compound, space group, system, theory, remark, result
KBi₅S₈, P2₁/m, -, ML-r2SCAN, -, non-SOC r2SCAN band gap 1.59 eV
Mg₂InAgPdRh, R3m, -, ML-r2SCAN, -, L* 79.2
NiPd₂ZnGe₂, Pnma, -, ML-r2SCAN, -, DOS at EF 0.338 per eV per atom
Y₅Co₂Au₂, P1̄, -, ML-r2SCAN, -, bulk modulus of elasticity 63 GPa
ordered In₀.₅Ga₀.₅P, P4̄m2, "Sm incorporated on the In sublattice, at the defect's most favorable μ limit", ML-r2SCAN with HSE06 band edges, further charges may be stable, formation energy at the VBM for charge state 0 2.13 eV
MgInTe₄, C2/m, -, ML-r2SCAN+rVV10, -, lowest Drude plasma frequency 2.13 eV
CaSc₂Fe₆Hg₃O₁₆, Cc, -, ML-r2SCAN, -, estimated dE_g/d ln V -0.57 eV
Ag₃Ga₃SiSe₈, P4̄, -, ML-r2SCAN, -, largest electromechanical coupling k_t² 0.61 %